A fitted model's guesses (not first-principles results)

crystal; space group; system; method; remark; result
Bi5GaIn6; No. 65; -; ML-r2SCAN+rVV10; -; plasma frequency 6.99 eV
KPH2; Imm2; -; ML-r2SCAN+rVV10; -; ΔEf -0.35 eV/atom
SiP2O7; P63/m; P vacancy; ML-r2SCAN with HSE06 band edges; further charges may be stable; acceptor ionization energy (0/-1) 3.32 eV
a-In62Nb24Te14; -; -; ML-r²SCAN; a learned potential made the glass; total dielectric constant (electronic + ionic) 23.1